Values estimated by a neural network for known or invented materials (not calculations)

AlSb (001) contacted by Ni3B was studied in ML-r²SCAN, where its interface energy equals 0.70 J/m².